Rough figures, taken from calculations and perturbed at random

monoclinic HfO2 (P21/c), C on O's site next to Ca on Hf's site | approximate DFT-HSE06 | binding energy ((C_O-Ca_Hf)³⁻ formed from C_O⁻ + Ca_Hf²⁻, positive if bound) -0.46 eV